Output of a DFT surrogate (not simulated directly).

monoclinic NiMgF4 (C2/c, #15), neutral fluorine vacancy defect, F-rich | ML-r2SCAN+U | formation energy E_f: 5.99 eV
tetragonal Ag3Pd2Hf (P4/mmm, #123), neutral palladium vacancy defect, Pd-rich | ML-DFT-r2SCAN | formation energy E_f: 1.63 eV
trigonal MgHfB (P-3m1, #164), neutral boron vacancy defect, B-rich | ML-DFT-r2SCAN | formation energy E_f: 2.79 eV
rhombohedral MgGeAl2O6 (R-3, #148), neutral oxygen vacancy defect, O-rich | ML-DFT-r2SCAN | formation energy E_f: 5.65 eV
tetragonal SnHfS (P4/nmm, #129), neutral tin vacancy defect, Sn-rich | ML-DFT-r2SCAN | formation energy E_f: 0.21 eV
IVO4 (C2/c), neutral O vacancy, O-rich | ML-DFT-r2SCAN | formation energy E_f: 1.80 eV
Nb7B4C4 (Immm), neutral C vacancy, C-rich | ML-DFT-r2SCAN | formation energy E_f: 1.00 eV
cubic ScFeTiSi (F-43m, #216), neutral scandium vacancy defect, Sc-rich | ML-DFT-r2SCAN | formation energy E_f: 0.70 eV
tetragonal InZn2NaTe4 (I-42m, #121), neutral sodium vacancy defect, Na-rich | ML-r2SCAN+rVV10 | formation energy E_f: 2.05 eV
TiNb2WF12 (P-1), neutral W vacancy, W-rich | ML-r2SCAN+U | formation energy E_f: 0.92 eV
orthorhombic ZnCu3Sn3 (Imm2, #44), neutral zinc vacancy defect, Zn-rich | ML-DFT-r2SCAN | formation energy E_f: 0.61 eV
cubic RhNb15 (Pm-3m, #221), neutral niobium vacancy defect, Nb-rich | ML-DFT-r2SCAN | formation energy E_f: 2.66 eV
orthorhombic Ti3O4C (Cmcm, #63), neutral carbon vacancy defect, C-rich | ML-DFT-r2SCAN | formation energy E_f: 0.65 eV
cubic PdBaSi (P213, #198), neutral silicon vacancy defect, Si-rich | ML-DFT-r2SCAN | formation energy E_f: 2.57 eV
orthorhombic TaGaBa4O8 (Cmmm, #65), neutral oxygen vacancy defect, O-rich | ML-DFT-r2SCAN | formation energy E_f: 5.69 eV
tetragonal Ru3Mn (P4/mmm, #123), neutral ruthenium vacancy defect, Ru-rich | ML-DFT-r2SCAN | formation energy E_f: 2.27 eV
orthorhombic W3Al14ScY3N24 (Cmc21, #36), neutral nitrogen vacancy defect, N-rich | ML-DFT-r2SCAN | formation energy E_f: 3.56 eV
orthorhombic MoHo3N4 (Cmmm, #65), neutral nitrogen vacancy defect, N-rich | ML-DFT-r2SCAN | formation energy E_f: 2.73 eV
tetragonal TiBaN2 (P4/nmm, #129), neutral nitrogen vacancy defect, N-rich | ML-DFT-r2SCAN | formation energy E_f: 2.98 eV
monoclinic Mg4P2O9 (P21, #4), neutral oxygen vacancy defect, O-rich | ML-DFT-r2SCAN | formation energy E_f: 4.94 eV
orthorhombic Ir2NiFeYO8 (Pmm2, #25), neutral yttrium vacancy defect, Y-rich | ML-r2SCAN+U | formation energy E_f: 9.61 eV
monoclinic In4Mg3Te9 (C2, #5), neutral tellurium vacancy defect, Te-rich | ML-DFT-r2SCAN | formation energy E_f: 1.79 eV
Sm2WO6 (P212121), neutral W vacancy, W-rich | ML-DFT-r2SCAN | formation energy E_f: 14.67 eV
hexagonal MnSr3P3 (P63/m, #176), neutral phosphorus vacancy defect, P-rich | ML-DFT-r2SCAN | formation energy E_f: 2.43 eV